Surrogate-model predictions

Within ML-estimated HSE06, the K–vacancy complex (Kᵢ–v_Hf) in monoclinic hafnium dioxide [P2₁/c] is found to have a pair binding energy ((v_Hf–Kᵢ)[2+] from v_Hf[+] + Kᵢ[+], positive if bound) of 1.61 eV.